Estimated by a model fitted to DFT

| compound | method | remark | ideal work of separation [J/m2] |
|---|---|---|---|
| Al (111) on a WO2 (111) substrate | ML-r²SCAN+rVV10 | this method has passed no lab check, and failed one on pairs that react | 2.1 |